Estimates for ideal, clean interfaces

compound & method & remark & work of separation [J/m²] \\
\hline
rosiaite-type PbSb$_2$O$_6$(10$\bar{1}$2) on a tetragonal SrTiN$_2$(001) substrate & ML-estimated r²SCAN+rVV10 & - & 1.48 \\
hexagonal LaZn$_5$(0001) on a CsCl-type YbPd(111) substrate & ML-estimated r²SCAN+rVV10 & - & 2.97 \\
face-centered cubic Pd(100) on a hexagonal Sr(10$\bar{1}$1) substrate & ML-estimated r²SCAN+rVV10 & - & 2.83 \\
trigonal SiTe$_2$(10$\bar{1}$0) on a cubic Ir(110) substrate & ML-estimated r²SCAN+rVV10 & - & 3.56 \\
R-3m Bi(0001) on R-3c Ga2O3(10-11) & ML-estimated r²SCAN+rVV10 & this method failed a lab check: work of separation & 0.58 \\
P42/nmc HfO2(100) on P-31m CaSb2O6(10-12) & ML-estimated r²SCAN+rVV10 & - & 1.99 \\
tetragonal CuAl$_2$(110) on a trigonal Li$_2$CeP$_2$(0001) substrate & ML-estimated r²SCAN+rVV10 & this method failed a lab check: work of separation & 1.06 \\
cubic V$_3$Sn(110) on a tetragonal NbPd$_3$(101) substrate & ML-estimated r²SCAN+rVV10 & - & 5.3 \\